Estimated by a model fitted to DFT

- theta-Al2O3 (C2/m), Cl_O-Se_O complex: ML-predicted HSE06 (remark: shallow levels aren't counted) transition level below conduction band (+3/+2) 5.9 eV
- wurtzite BeO, single Be vacancy and the Cu interstitial side by side: ML-estimated HSE06 (remark: shallow levels aren't counted) transition level below conduction band (+1/0) 7.81 eV
- 4H-SiC (P63mc), vacancy of C next to interstitial Cu: ML-estimated HSE06 (remark: shallow levels aren't counted) distance of the +2/+1 level below the conduction band 2.22 eV
- 2H-WSe2, one Mg atom in place of a host W atom and one C atom in an interstitial position on neighbouring sites: surrogate HSE06 (remark: shallow levels aren't counted) energy of the 0/-1 transition below the conduction band bottom 0.72 eV